Estimates from a network trained on simulations for real and hypothetical materials

Calculations on amorphous Co36Fe44P20 with ML-r²SCAN (remark: a learned potential made the glass) yield a density of 7.55 g/cm³.
Calculations on a vacancy on the Ba sublattice in BaY2O4 (P2_1/m, monoclinic) (defect formation energy minimized over growth conditions) with ML-r2SCAN with HSE06 band edges (remark: further charges may be stable) yield a formation energy with Fermi level in mid gap of 0.59 eV.
With ML-r2SCAN+rVV10, we obtain for amorphous Co69N15H16 at 2.318 g/cm³ (remark: a learned potential made the glass) a formation energy of 0.26 eV/atom.
Calculations on amorphous ZnO/ZrO2-doped WO3 (16 mol% ZnO and 6 mol% ZrO2) with ML-r²SCAN (remark: a learned potential made the glass) yield a static dielectric constant of 11.0.
Calculations on a single Fe ↔ Ge site swap in ThFe6Ge4 (R-3m, rhombohedral) (charge: 0) with ML-r²SCAN yield an energy to exchange two nearby atoms of 1.82 eV.
With ML-r²SCAN, we obtain for Y3Ag4 (I4/mmm, tetragonal) a shear modulus of 30.7 GPa.
With ML-r2SCAN with HSE06 band edges, we obtain for Li on Ca's site in CaGeO3 (P-1) (in the growth that favours it most) (remark: further charges may be stable) a formation energy with Fermi level in mid gap of 0.90 eV.
With ML-HSE, we obtain for MgAl4Ge8O22 (P1, triclinic) a predicted band gap of 3.80 eV.
With an ML model of a dielectric-dependent hybrid + spin-orbit coupling, we obtain for the β-AlxIn1−xGaO3 (x = 0.75)/β-Al0.5In0.25Ga1.25O3 interface grown on β-Ga2O3(001) (remark: this method failed a lab check) an electron barrier from the first layer into the second of -0.24 eV.
With ML-r²SCAN, we obtain for Be dissolved in Cu at 750 K a free energy of segregation to grain boundaries of -0.40 eV.
With ML-r2SCAN with HSE06's shift, we obtain for amorphous As41Se33Sn19Sb7 (remark: a learned potential made the glass; this method failed a lab check) a predicted Tauc gap of 0.59 eV.
Calculations on AuMoSi4 (P4/mmm) with ML-r²SCAN yield a shear modulus of 79 GPa.